Surrogate-model predictions

crystal & method & work of separation [J/m²] \\
\hline
ZrB2(10-11) deposited on Co2FeAl(110) & surrogate r2SCAN+rVV10 & 3.94 \\